# Predictions of a model fitted to DFT for real and hypothetical materials

amorphous Ge42Ti27Se31 / ML-r2SCAN+rVV10 (remark: a learned potential made the glass) / modulus of elasticity: 64 GPa
Co<sub>57</sub>Ca<sub>33</sub>Ti<sub>10</sub> glass / ML-r2SCAN meta-GGA (remark: a learned potential made the glass; the modulus is about 15% above a fully relaxed glass's) / modulus of elasticity: 49 GPa
amorphous Co<sub>0.75</sub>H<sub>0.25</sub> (1.679 g/cm3) / ML-r2SCAN+rVV10 (remark: a learned potential made the glass) / modulus of elasticity: 121 GPa
amorphous C54B46 at 2.977 g/cm³ / ML-r2SCAN+rVV10 (remark: a learned potential made the glass) / modulus of elasticity: 560 GPa
amorphous Nb<sub>2</sub>O<sub>5</sub>-SiO<sub>2</sub>-TiO<sub>2</sub> (29 mol% SiO<sub>2</sub> and 18.3 mol% TiO<sub>2</sub>, balance Nb<sub>2</sub>O<sub>5</sub>) / ML-r2SCAN+rVV10 (remark: a learned potential made the glass) / modulus of elasticity: 67 GPa
amorphous Cu55Fe45 oxynitride with 18% N / ML-r2SCAN+rVV10 (remark: a learned potential made the glass) / modulus of elasticity: 82 GPa
amorphous Cu39N55Ti6 / ML-r2SCAN meta-GGA (remark: a learned potential made the glass; the modulus is about 15% above a fully relaxed glass's) / modulus of elasticity: 64 GPa
amorphous Cu64Hf36 oxide / ML-r2SCAN+rVV10 (remark: a learned potential made the glass) / modulus of elasticity: 103 GPa
amorphous Zn82Si18 oxide / ML-r2SCAN+rVV10 (remark: a learned potential made the glass) / modulus of elasticity: 85 GPa
amorphous SrO-doped WO<sub>3</sub> (24 mol% SrO) / ML-r2SCAN+rVV10 (remark: a learned potential made the glass) / modulus of elasticity: 36 GPa
amorphous B<sub>0.32</sub>C<sub>0.5</sub>N<sub>0.07</sub>H<sub>0.11</sub> (2.899 g/cm3) / ML-r2SCAN+rVV10 (remark: a learned potential made the glass) / modulus of elasticity: 529 GPa
amorphous Al69La31 oxide / ML-r2SCAN+rVV10 (remark: a learned potential made the glass) / modulus of elasticity: 107 GPa